Estimates for ideal, clean interfaces

formula; theory; remark; result
P63/mmc Ti2AlC(0001) on Fm-3m Yb(110); surrogate r2SCAN+rVV10; -; work of interfacial separation 2 J/m^2
I4/mcm Hf2Si(101) with a Pm-3m YAg(100) overlayer; surrogate r2SCAN+rVV10; -; work of interfacial separation 2.81 J/m^2
I4/mcm Hf2Ge(112) on P63mc GaN(10-10); surrogate r2SCAN+rVV10; this method failed a lab check: work of separation; work of interfacial separation 3.23 J/m^2
I4/mcm SrS2(112) on C2/m MgV2O6(001); surrogate r2SCAN+rVV10; -; work of interfacial separation 0.72 J/m^2
Fm-3m Al(100) with a Ccce AuSn4(001) overlayer; surrogate r2SCAN+rVV10; -; work of interfacial separation 1.16 J/m^2
P-4m2 AlInAs2(100) [zincblende (110)] with a Fm-3m ErAs(100) overlayer; surrogate r2SCAN+rVV10; this method failed a lab check: work of separation; work of interfacial separation 0.95 J/m^2
P63/mmc MnTe(0001) with a Fm-3m DyH2(111) overlayer; surrogate r2SCAN+rVV10; this method failed a lab check: work of separation; work of interfacial separation 0.91 J/m^2
C2/m CuAl(11-2) with a R-3m HgIn(01-12) overlayer; surrogate r2SCAN+rVV10; -; work of interfacial separation 1.77 J/m^2
C2/m Pt3Si(11-1) with a Pm-3n Mo3Ga(110) overlayer; surrogate r2SCAN+rVV10; -; work of interfacial separation 4.74 J/m^2
Fm-3m Mg2Sn(110) with a P-4m2 AlInAs2(112) [zincblende (110)] overlayer; surrogate r2SCAN+rVV10; -; work of interfacial separation 0.86 J/m^2
Pm-3m TmAu(111) with a Pm-3m HfIr3(111) overlayer; surrogate r2SCAN+rVV10; -; work of interfacial separation 3.47 J/m^2
I41md TaAs(001) on R-3m Ba2PCl(0001); surrogate r2SCAN+rVV10; this method failed a lab check: work of separation; work of interfacial separation 0.9 J/m^2
Cmce KO(010) with a Fm-3m Li3Sb(110) overlayer; surrogate r2SCAN+rVV10; -; work of interfacial separation 0.52 J/m^2
Im-3m Mo(100) on I4/mcm RbN3(101); surrogate r2SCAN+rVV10; this method failed a lab check: work of separation; work of interfacial separation 0.74 J/m^2
P42/m PdS(110) with a Fm-3m ThN(100) overlayer; surrogate r2SCAN+rVV10; this method failed a lab check: work of separation; work of interfacial separation 2.45 J/m^2
Fdd2 Au2O3(110) on Fd-3m Ge(110); surrogate r2SCAN+rVV10; -; work of interfacial separation 3.72 J/m^2
P21/m HfTe3(001) with a Fm-3m ZrC(100) overlayer; surrogate r2SCAN+rVV10; -; work of interfacial separation 0.71 J/m^2
Cmce Ga(111) on Pn-3m Cu2O(110); surrogate r2SCAN+rVV10; this method failed a lab check: work of separation; work of interfacial separation 1.98 J/m^2
Pna21 ZnSiN2(010) with a F-43m BeSe(110) overlayer; surrogate r2SCAN+rVV10; -; work of interfacial separation 0.78 J/m^2
I4/mcm CoSn2(110) with a P-6m2 NbN(10-10) overlayer; surrogate r2SCAN+rVV10; -; work of interfacial separation 0.86 J/m^2
Pa-3 PdAs2(100) with a P63/mmc Cr2AlC(0001) overlayer; surrogate r2SCAN+rVV10; -; work of interfacial separation 3.45 J/m^2
P42/mnm GeO2(110) with a Pm-3m TbHg(110) overlayer; surrogate r2SCAN+rVV10; this method failed a lab check: work of separation; work of interfacial separation 2.54 J/m^2
Fm-3m ZrO2(110) on P-31m CaSb2O6(10-12); surrogate r2SCAN+rVV10; -; work of interfacial separation 1.83 J/m^2
P42/mnm CoF2(100) with a R-3m Th3N4(01-15) overlayer; surrogate r2SCAN+rVV10; -; work of interfacial separation 1.88 J/m^2
C2/m Ni3Sn4(100) with a Pmmn Cu3Al(021) overlayer; surrogate r2SCAN+rVV10; -; work of interfacial separation 2.83 J/m^2
Pm-3m ScRh3(100) with a Fd-3m LaMg2(100) overlayer; surrogate r2SCAN+rVV10; -; work of interfacial separation 3.85 J/m^2
Al(001) coating on C49-structured TiSi2(010); surrogate r2SCAN+rVV10; this method has passed no lab check, and failed one on pairs that react; work of separation (WoS) 2.66 J/m^2
P63/mmc WB2(0001) with a Pnma PdSi(011) overlayer; surrogate r2SCAN+rVV10; -; work of interfacial separation 4 J/m^2
P63/mmc Ti2AlC(0001) with a Pmmn RuB2(110) overlayer; surrogate r2SCAN+rVV10; -; work of interfacial separation 5.62 J/m^2
Fm-3m ZrO2(110) with a C2/c Ta6S(10-1) overlayer; surrogate r2SCAN+rVV10; this method failed a lab check: work of separation; work of interfacial separation 2.03 J/m^2
Fe(110) coating on Ti-ended Ti2AlC(0001); surrogate r2SCAN+rVV10; this method has passed no lab check, and failed one on pairs that react; work of separation (WoS) 4.76 J/m^2
Ca(111) on ZrO2(111) (baddeleyite structure); surrogate r2SCAN+rVV10; this method failed a lab check: a work of adhesion's change between two substrates; work of separation (WoS) 1.44 J/m^2